Estimates, from a fitted model

The ML-estimated Debye temperature exhibited by Im-3 Ba0.92Ni4Sb9.8Sn2.2 is 240 K.
This thesis concerns In9AgS14, which has an ML-estimated lowest direct gap of 2.48 eV.